Neural-network predictions for materials that may not exist (not calculations):

Crystal & Symmetry & Case & Method & Remark & Result \\
\hline
FeP2 & Pnnm & N on P's site, in the growth that favours it most & ML-r2SCAN with HSE06 band edges & further charges may be stable & defect formation energy at the valence band maximum (q = +2) 2.3 eV \\
Bi₄SnPd₃Ba₂ & P4̄m2 & - & ML-r2SCAN+rVV10 & - & lowest Drude plasma frequency 1.5 eV \\